Output of a DFT surrogate for known or invented materials (not simulated directly)

* melt-quenched amorphous 85Nb2O5·8Al2O3·7Bi2O3: ML-r2SCAN+rVV10 (remark: a learned potential made the glass) Young's modulus (Y) 65 GPa
* melt-quenched amorphous 84SiO2·16ZrO2: ML-r2SCAN+rVV10 (remark: a learned potential made the glass) Young's modulus (Y) 66 GPa
* melt-quenched amorphous 70La2O3-26Nb2O5-4In2O3 (mol%): ML-r2SCAN+rVV10 (remark: a learned potential made the glass) Young's modulus (Y) 80 GPa
* melt-quenched amorphous Sr33C19N33H15 (mass density 2.526 g cm⁻³): ML-r2SCAN+rVV10 (remark: a learned potential made the glass) Young's modulus (Y) 81 GPa
* amorphous Sn30Al26In24Ga20 oxide: ML-r2SCAN+rVV10 (remark: a learned potential made the glass) Young's modulus (Y) 127 GPa
* amorphous Y32Zr25Hf26Al17 oxide: ML-r2SCAN+rVV10 (remark: a learned potential made the glass) Young's modulus (Y) 133 GPa
* amorphous Te33Al32Ta20Hf15 oxide: ML-r2SCAN+rVV10 (remark: a learned potential made the glass) Young's modulus (Y) 84 GPa
* melt-quenched amorphous B0.44Zr0.43Zn0.1Si0.03O0.672N0.672: ML-r2SCAN+rVV10 (remark: a learned potential made the glass) Young's modulus (Y) 118 GPa
* amorphous Se39Sn27Ga18W16 oxide: ML-r2SCAN+rVV10 (remark: a learned potential made the glass) Young's modulus (Y) 55 GPa
* melt-quenched amorphous Sb46Se21S33: ML-r2SCAN+rVV10 (remark: a learned potential made the glass) Young's modulus (Y) 20 GPa
* melt-quenched amorphous Si46O5H49 (mass density 1.886 g cm⁻³): ML-r2SCAN+rVV10 (remark: a learned potential made the glass) Young's modulus (Y) 48 GPa
* melt-quenched amorphous Fe54B38P8: ML-r2SCAN (remark: a learned potential made the glass; the modulus is about 15% above a fully relaxed glass's) Young's modulus (Y) 214 GPa